## SmYAl6Ge6 (P42/mmc)
ML-r²SCAN results
rigidity modulus: 41.0 GPa

## AcGaO3 (#161), absolute temperature 300 K
ML-r²SCAN+U results
phonon thermal conductivity of the isotopically pure crystal: 4.5 W/m-K

## Ca3NiSn3 (C2/m), (100) surface
ML-r²SCAN results
γ_surf: 0.73 J m⁻²

## V3Rh2Pd3 (#71)
ML-r²SCAN results
plasma frequency: 3.00 eV

## LaAlO3(0001) (R-3c) with a PbZrO3(001) (Pbam) overlayer
ML-r²SCAN+rVV10 with HSE06 band edges results
valence band offset Ev(PbZrO3) − Ev(LaAlO3): 1.46 eV

## amorphous Sb7Se71Te22
ML-r²SCAN with HSE06's shift results
remark: a learned potential made the glass; this method failed a lab check
estimated band gap energy by the Tauc method: 0.93 eV

## CuGeO3 (#148), absolute temperature 300 K
ML-r²SCAN results
phonon thermal conductivity of the isotopically pure crystal: 6.2 W/m-K

## Ca3Zn2O5 (#166), V_O
an ML model of the study of a defect (r²SCAN, against HSE06's band edges) results
remark: further charges may be stable
E_form (mid-gap Fermi level, growth conditions favoring the defect): 0.79 eV

## Mg10In3Ga10Ag (#107)
ML-r²SCAN results
enthalpy of formation: -0.08 eV atom⁻¹

## SnNbF7 (#11)
ML-r²SCAN+rVV10 results
mh*: 2.94 m0

## (30-1)-oriented TiMoSi2 surface (#11)
ML-r²SCAN results
γ_surf: 1.91 J m⁻²

## monoclinic BaSi2O5, Al_Si
ML-HSE results
remark: further charges may be stable
transition level ε(0/1-) measured from the VBM: 1.31 eV

## glassy Co4W
ML-r²SCAN results
remark: a learned potential made the glass
energy of formation: 0.23 eV atom⁻¹

## Ga2GeF8 (C2/m)
ML-r²SCAN+rVV10 results
estimated band gap Eg: 3.90 eV

## amorphous Si61Zr26Al9K4 oxide
ML-r²SCAN with HSE06's shift results
remark: a learned potential made the glass; this method failed a lab check
estimated band gap energy by the Tauc method: 5.87 eV

## CdAl2SnN4 (#7), Zn_Al
ML-HSE results
remark: further charges may be stable
transition level ε(0/1-) measured from the VBM: 0.60 eV

## MoFe3 (#194), single Mo ↔ Fe site swap, charge: 0
ML-r²SCAN results
E_f (close antisite pair): 0.29 eV

## K2PbO2 (P-1)
ML-r²SCAN results
ε∞ (r2SCAN): 3.52

## Sc8O2Th3 (C2/m)
ML-GGA-PBEsol results
rigidity modulus: 36.7 GPa

## NiPb/amorphous HfO2
ML-r²SCAN results
remark: a learned potential made the glass
W_sep (unrelaxed): 0.20 J m⁻²

## Ca2SnO4 (#74), neutral V_Sn, Sn-rich regime
ML-r²SCAN results
energy of formation: 10.33 eV

## face-centered tetragonal In, Mn in dilute solid solution
ML-r²SCAN results
heat of solution with respect to the pure elemental solute: 0.41 eV

## La4Pd3Cu (#25)
ML-r²SCAN results
rigidity modulus: 14.9 GPa

## AlSb(110) (F-43m) with an YCuS2(001) (Pnma) overlayer
ML-r²SCAN+rVV10 with HSE06 band edges results
valence band offset Ev(YCuS2) − Ev(AlSb): -1.34 eV

## InGaAs2(110) covered by Hf2Pd
ML-r²SCAN results
interfacial energy: 0.20 J m⁻²

## O-terminated diamond(111) covered by ZrAg
ML-r²SCAN with HSE06 band edges results
remark: this method failed a lab check
electron barrier height: 3.77 eV

## LaBS3 (#33), F_S
an ML model of the study of a defect (r²SCAN+rVV10, against HSE06's band edges, with one trapped carrier's self-interaction removed) results
remark: further charges may be stable
E_form (mid-gap Fermi level, growth conditions favoring the defect): 0.85 eV

## Co8Ru15Pt20Rh5 (#12)
ML-r²SCAN results
enthalpy of formation: -0.04 eV atom⁻¹

## MnZn2Cd2Se5 (R3m), Mn on Se's site, in the growth that favours it most
ML-r²SCAN+rVV10 with HSE06 band edges results
remark: further charges may be stable
defect formation energy E^f for a mid-gap Fermi level: 2.16 eV

## CaCdP2Te6 (#5)
ML-r²SCAN results
ε∞ (r2SCAN): 9.6

## Ti–Hf–Ta–O glass (18.4 at.% Ti, 11.8 at.% Hf, 2.6 at.% Ta and 67.1 at.% O)
ML-r²SCAN+rVV10 results
remark: a learned potential made the glass
mass per unit volume: 6.39 g/cm^3

## AgInSiTe4 (#82)
ML-r²SCAN, without spin-orbit coupling, over all directions results
me*: 0.48 m0